Surrogate-model predictions

Within surrogate HSE06, the Fe_Hf-Nb_Hf pair in monoclinic HfO2 [P21/c] (remark: shallow levels aren't counted) is found to have a transition level below conduction band (0/-1) of 2.64 eV.
Within surrogate HSE06, the Ge_Zr-In_Zr pair in monoclinic ZrO2 (remark: shallow levels aren't counted) is found to have a ε(+1/0) measured down from the conduction band edge of 4.68 eV.
Within estimated HSE06, a Si atom occupying a Ga site paired with a Li_i interstitial in zinc-blende GaAs [F-43m] (remark: shallow levels aren't counted) is found to have a +2/0 level below the conduction band minimum of 0.13 eV.
Within estimated HSE06, a complex of Be in place of one Al atom and Ti at an Al site in α-Al2O3 [R-3c] (remark: shallow levels aren't counted) is found to have a transition level below conduction band (-1/-2) of 1.29 eV.
Within ML-HSE06, the Y_Zr substitutional defect next to the Mg-on-Zr substitution in ZrSiO4 [I41/amd] (remark: shallow levels aren't counted) is found to have a transition level below conduction band (+1/0) of 6.18 eV.
Within ML-predicted HSE06, the nearest-neighbour pair of the Cl-on-C substitution and substitutional O on the Si site in 4H-SiC (remark: shallow levels aren't counted) is found to have a +1/0 level below the conduction band minimum of 0.74 eV.
The P_O-Ta_In pair in bixbyite In2O3 [Ia-3] was studied in ML-predicted HSE06 (remark: shallow levels aren't counted), where its +7/+5 thermodynamic level below the CBM equals 1.72 eV.
A nearest-neighbor pair of substitutional yttrium on the molybdenum sublattice and phosphorus replacing a molybdenum atom in bulk 2H-MoS2 was studied in ML-HSE06 (remark: shallow levels aren't counted), where its charge transition level (-1/-2) below the conduction band minimum equals 0.8 eV.
Within estimated HSE06, a complex of a vacancy on the Ga sublattice and the V_Ga defect at nearest-neighbour separation in beta-Ga2O3 [C2/m] (remark: shallow levels aren't counted) is found to have a transition level below conduction band (0/-2) of 2.28 eV.
A single Zn atom replacing Al immediately neighbouring an extra K atom between lattice sites in wurtzite AlN was studied in ML-predicted HSE06 (remark: shallow levels aren't counted), where its E_C − ε(+1/0) equals 5.21 eV.
A complex of a single C atom replacing O and the Zn_Si substitutional defect at nearest-neighbour separation in alpha-quartz SiO2 was studied in ML-HSE06 (remark: shallow levels aren't counted), where its energy of the -3/-4 transition below the conduction band bottom equals 0.93 eV.
Within ML-predicted HSE06, the Sn_Ge-Zn_Ge complex in α-Ge (remark: shallow levels aren't counted) is found to have a -1/-2 transition level relative to the CBM (downward) of 0.57 eV.